Neural-network predictions for known or invented materials (not simulated directly)

1. Ca1 Co2 Cu1 Rh12 Zn12 (#71): ML-DFT-r2SCAN largest intraband plasma frequency 4.22 eV
2. Cu2 W1 (#164): ML-DFT-r2SCAN largest intraband plasma frequency 6.77 eV
3. Ga2 Pt2 Rh1 (#164): ML-DFT-r2SCAN largest intraband plasma frequency 5.77 eV
4. As1 Au1 C2 V4 (#187): ML-DFT-r2SCAN largest intraband plasma frequency 3.34 eV